About these data: all values are estimated by a machine-learned model of the named method and are neither calculated nor measured. Some random noise has been added.

When Tl (0001) bonded to ζ-Fe2N-structured W₂C (111) with F at 1.14 monolayer coverage in between (remark: this method has passed no lab check, and failed one on pairs that react) is treated with surrogate r²SCAN+rVV10, the relaxed interfacial work of separation is 1.0 J m⁻².
For the N-Cu pair (N(Ge)–Cu(Si)) in zinc-blende Si₀.₅Ge₀.₅ (ordered alloy phase), the surrogate hybrid DFT (HSE06) binding energy (positive if they attract) (between neutral defects) is 2.2 eV.
In the surrogate hybrid DFT (HSE06) description of a vacancy–Sc defect pair (V(O)–Sc(i)) in rhombohedral LaAlO3, the binding energy Eb (> 0 is attractive) for neutral pair from neutral constituents is 1.51 eV.
Estimated segregation energy (best interface site versus semiconductor bulk, negative values favour pile-up) for an interstitial Pt atom placed at the HfGe₂-on-Si (100) interface (remark: an idealized interface) (surrogate DFT (r2SCAN)): about -2.3 eV.
Going by surrogate hybrid DFT (HSE06), the pairing energy for neutral defects (> 0 is attractive) for the complex formed by the Hf interstitial and substitutional Ru on the Ge site (Hf_i–Ru_Ge) in zinc-blende Si0.5Ge0.5 (ordered arrangement of the alloy atoms) should be about 1.6 eV.
Entry for a single In atom replacing Ge sitting between the ScGa₃ film and the Ge (110) surface (remark: an idealized interface): surrogate DFT (r2SCAN) minimum segregation energy (interface minus semiconductor interior, at the most favourable site) = about -0.92 eV.
We report the surrogate r²SCAN+rVV10 relaxed adhesion energy (work per area to split the interface, minimized over which surface keeps the impurity) for the Ir (111)/rock salt-structured VN (001) interface with a sheet density of 8.7e14 O atoms per cm² (remark: this method has passed no lab check, and failed one on pairs that react) as 1.0 J m⁻².
Note on the defect in diamond-cubic Ge (Fd-3m, cubic) made by adding the Nb_i defect to a vacant site bordered by two Mg in substitutional positions: trapping energy (energy released when the neutral cluster binds one more neutral interstitial) with surrogate hybrid DFT (HSE06) is about 2.7 eV.
We report the surrogate r²SCAN+rVV10 relaxed separation work for the interface between Ir (111) and wurtzite-structured GaN (10-10) containing 3/4 ML of Cl (remark: this method failed its lab check) as about 1.20 J m⁻².
In the case of C on O's site next to Te on O's site in bixbyite In2O3 (Ia-3), the binding energy (neutral pair from neutral constituents, > 0 is attractive) from surrogate hybrid DFT (HSE06) is 1.45 eV.
The interstitial binding energy (relative to the existing neutral cluster and a distant neutral interstitial, positive if bound) that surrogate hybrid DFT (HSE06) assigns to the complex formed when a single Mn interstitial joins the dopant-decorated vacancy ZnV in diamond cubic Si is 2.7 eV.
